Properties predicted by machine learning.

1. rhombohedral MgHfF6 (R-3), (01-12) surface plane: ML-r²SCAN+rVV10 VBM depth below vacuum 10.16 eV
2. ZnGaMoO4 (R3m), (01-12) surface: ML-r²SCAN+U VBM depth below vacuum 4.96 eV
3. orthorhombic GdWN3 (Pna21), (100) surface plane: ML-r2SCAN meta-GGA VBM depth below vacuum 5.39 eV
4. orthorhombic ScGeNbO6 (Pnc2), (010) surface plane: ML-r2SCAN meta-GGA VBM depth below vacuum 7.97 eV
5. hexagonal K2Zn2SbAs (P-6m2), (0001) surface plane: ML-r²SCAN+rVV10 VBM depth below vacuum 1.35 eV
6. monoclinic Fe4AlN5 (P21), (021) surface plane: ML-r²SCAN+rVV10 VBM depth below vacuum 4.70 eV
7. orthorhombic As2O3F4 (Cmcm), (401) surface plane: ML-r²SCAN+rVV10 VBM depth below vacuum 9.55 eV
8. triclinic CH8N4O4S (P-1), (011) surface plane: ML-r2SCAN meta-GGA VBM depth below vacuum 6.83 eV
9. MgMo2O5(SeO3)2 (P-1), (100) surface: ML-r²SCAN+rVV10 VBM depth below vacuum 7.78 eV
10. trigonal Ga2AsS (P-3m1), (01-12) surface plane: ML-r2SCAN meta-GGA VBM depth below vacuum 5.37 eV
11. monoclinic ZnW2O6 (P21/c), (010) surface plane: ML-r2SCAN meta-GGA VBM depth below vacuum 5.23 eV
12. tetragonal Sr4In2BrClO6 (P4/nmm), (001) surface plane: ML-r2SCAN meta-GGA VBM depth below vacuum 6.49 eV